crystal, theory, remark, mass density ρ_m [g/cm3]
"melt-quenched amorphous germanium-silicon-antimony-sulfur (36 at.% Ge, 17 at.% Si, 13 at.% Sb and 34 at.% S)", ML-r2SCAN+rVV10, a learned potential made the glass, 3.72